* CsNa2LaBr6 in R3: ML-HSE06 hybrid DFT estimated band-gap energy 5.70 eV
* Mo₃Mn gate on a-Al₂O₃, with 4.5 interfacial O atoms per nm²: ML-r2SCAN meta-GGA (remark: a learned potential made the glass) unrelaxed work of adhesion 2.07 J/m²
* monoclinic LaMg₁₁Cd in C2/m: ML-r2SCAN meta-GGA shear modulus 30.9 GPa
* tetragonal Ag₂BAs in I-42d, arsenic vacancy migration, path: the easiest: ML-HSE06 on a learned potential's paths migration energy barrier 1.16 eV
* amorphous (HfO₂)₀.₇₈(TiO₂)₀.₁₈(SiO₂)₀.₀₄: ML-r2SCAN+rVV10 (remark: a learned potential made the glass) Young's modulus of elasticity 143 GPa
* orthorhombic DyCuIr₂S₆ in Ibam: ML-HSE06+D3 (remark: 4f levels left out) estimated band-gap energy 1.25 eV
* amorphous Si₆₀Te₁₆Se₂₄: an ML model of a learned potential dens. 3.55 g/cm³
* P42/mnm TiO2(110) on F-43m BAs(100): ML-r2SCAN+rVV10 (remark: this method failed a lab check) work of separation 1.25 J/m²
* tetragonal Li₈Te₂SeS in I4/mmm: ML-r2SCAN meta-GGA shear modulus 22.7 GPa
* monoclinic Al₂InLaTe₂Se₂ in C2: ML-r2SCAN+rVV10 effective mass of holes 0.66 m_e
* orthorhombic Na₂LaCl₅ in Pnma: ML-HSE06 hybrid DFT ε_inf 2.96
* ZnTa2Se5 in P21/c: ML-r2SCAN meta-GGA formation enthalpy -0.82 eV atom⁻¹
* trigonal Fe₂₁Co₃IrO₁₃ in P-3m1: ML-r2SCAN meta-GGA estimated band-gap energy 0.00 eV
* orthorhombic Th₂Cu₂Pb in Cmmm, (0 4 1)-oriented surface: ML-r2SCAN meta-GGA surface energy σ 1.17 J/m²
* hexagonal Y₄Ta₂FeCuPd₁₂ in P6₃mc: ML-r2SCAN meta-GGA shear modulus 51 GPa
* amorphous Al₀.₅₄La₀.₂₈Mg₀.₁₈O₁.₂₆₇N₀.₀₉₅: ML-r2SCAN+rVV10 (remark: a learned potential made the glass) dens. 4.25 g/cm³
* tetragonal BaPd₂S₃ in P4₁2₁2, yttrium-on-barium substitution (Y_Ba): ML-HSE06 hybrid DFT (remark: further charges may be stable) (0/+1) CTL above the VBM 1.77 eV
* monoclinic aluminum oxyhydroxide (AlO(OH)) in P2₁/m: ML-r2SCAN meta-GGA total (electronic + ionic) dielectric constant 8.1
* bilayer TaNi₂Se₃: ML-r2SCAN+rVV10 (remark: this method failed a lab check) work of separation 0.343 J/m²
* tetragonal ordered PtAs₀.₅P₁.₅ in P422: ML-HSE06 hybrid DFT ε_inf 17.3
* amorphous Al₀.₅₄Hf₀.₄₆O₀.₄₈₇N₀.₈₂₉: ML-r2SCAN+rVV10 (remark: a learned potential made the glass) Young's modulus of elasticity 177 GPa
* amorphous 60.2MgO·15.7Al₂O₃·19.3SiO₂·4.8Y₂O₃: ML-r2SCAN meta-GGA (remark: a learned potential made the glass) formation energy per atom (ΔEf) -3.04 eV atom⁻¹
* rhombohedral Sr₃In₇Ga₄As₁₁ in R32: ML-r2SCAN+rVV10 shear modulus 33.6 GPa
* Fm-3m NaH(100)/P4/nmm TmOI(001) stack, fit 2: ML-r2SCAN+rVV10 (remark: this method failed a lab check) work of separation 0.18 J/m²